Estimates, from a fitted model

For each compound: ML-estimated thermal conductivity [W/(m K)]; ML-estimated shear modulus [GPa]
AgTbCs2Br6 is 0.346 9.2
RbSrF3 is 2.37 21.8
Sc2TeO6 is 13.2 88
Rb3N is 1.26 3.31
CoYSb2 is 14.9 43.3
MgSnP1.1As0.9 is 4.45 25.7
N9H7I2Mo is 2.13 6.1
Ca0.9Sr0.1F2 (Fm-3m, cubic) is 5.5 40.8
Ag3NbS3.9Se0.1 is 0.88 12.0
La5Yb3O12 (Ia-3d, cubic) is 3.27 56
Sm2Gd2Lu2Si6O21 is 2.65 59
P21/m Ag3GeP7 is 1.54 36.4
NaCe9Nb3NO24 is 1.60 56
RhSnTe3 is 1.56 18.8
Sc0.15Yb1.85Si2O7 is 4.32 67
GdCa4B3S10 is 1.24 22.8
InP0.97Sb0.03 is 25.1 33.1
FeP3 is 17.7 127
Al3AsP2 is 29.2 47.3
Ho1.95Co0.05O3 is 6.2 67
Sn2Te3 is 5.2 10.3
Li2Mg25Si3Sn10 is 2.37 33.0
AuZrSb is 7.8 43.9
BAs3O9 is 6.0 38.1
Ca1.008Mg0.984Cr0.0011Al0.0039Zn0.003C2O6 (R-3, rhombohedral) is 5.6 46.7
SmOSbSe2 is 1.46 28.2
Cd7Bi4Se13 is 0.63 18.8
Cd3Si is 39.5 16.5
Nd0.02Yb0.98VO4 is 4.18 55
Ba3Mn2O7 is 1.60 51
Ga4AlBa3Sb3P4 is 1.65 29.3
Y2Pb2O7 is 1.76 75